Estimates from a network trained on simulations for real and hypothetical materials (not first-principles results)

| Crystal | Space group | Case | Method | Remark | Result |
|---|---|---|---|---|---|
| Sb(0001) contact to single-layer PtTe2 | - | - | ML-r²SCAN+rVV10 with HSE06 band edges | this method failed a lab check | n-type SBH 0.4 eV |
| interface of Si0.3125Ge0.6875 with Al0.25Ga0.75As, pseudomorphic on Si0.5Ge0.5(001) | - | - | ML-HSE06 + spin-orbit coupling | this method failed a lab check | valence band step from Al0.25Ga0.75As to Si0.3125Ge0.6875 0.4 eV |
| bilayer MgGa2S4 | - | - | ML-r²SCAN+rVV10 | this method failed a lab check | work of separation 0.25 J/m^2 |
| Cu2MgSnTe4 | I4mm | Cu and Mg on each other's sites, charge: 0 | ML-r²SCAN+rVV10 | - | antisite pair formation energy (nearby sites) 0.1 eV |
| BiAsSe3 | P21/m | - | ML-hybrid DFT (HSE06) | - | estimated band gap 0.9 eV |
| V2SnSeO10 | Fmm2 | - | ML-DFT (r2SCAN) | - | r2SCAN high-frequency relative permittivity 3.8 |
| Ba3SrLi2Al2O8 | Cmmm | - | ML-DFT (r2SCAN) | - | r2SCAN high-frequency relative permittivity 3.4 |
| interface of In0.625Al0.375As0.6875P0.3125 with GaAs0.875Sb0.125, pseudomorphic on InP(001) | - | - | ML-HSE06 + spin-orbit coupling | this method failed a lab check | conduction band step from In0.625Al0.375As0.6875P0.3125 to GaAs0.875Sb0.125 -0.3 eV |
| Li3Zr2Co4Te12 | P-3m1 | - | ML-r²SCAN+D4 | - | B_0 39 GPa |
| Fe2Co21B6 | Fm-3m | - | ML-DFT (r2SCAN) | - | mean linear CTE at 300 K 12 10⁻⁶/K |
| Cs2SrGeO4 | C2 | - | ML-DFT (r2SCAN) | - | electron effective mass 0.4 mₑ |
| KMg6GeAsP2 | P4/nmm | K on Ge's site, in the growth that favours it most | ML-r²SCAN with HSE06 band edges | further charges may be stable | formation energy for E_F in the middle of the band gap 2.5 eV |